Estimates for ideal, clean interfaces

Compound & Functional & Remark & Work of separation W$_{sep}$ [J/m²] \\
\hline
R-3m RbLaSe2(10-14) on Cmc21 Si2N2O(010) & ML-estimated r2SCAN+rVV10 & - & 1.8 \\
K (110) on a Zr-terminated ZrB$_2$ (0001) substrate & ML-estimated r2SCAN+rVV10 & this method has passed no lab check, and failed one on pairs that react & 1.3 \\
P4/nmm ZrSiSe(001) on R3m InSe(0001) & ML-estimated r2SCAN+rVV10 & this method failed a lab check: work of separation & 0.3 \\
CuCrO$_2$ (01$\bar{1}$2) covered by Ti$_3$InN (100) & ML-estimated r2SCAN+rVV10 & this method failed a lab check: work of separation & 2.7 \\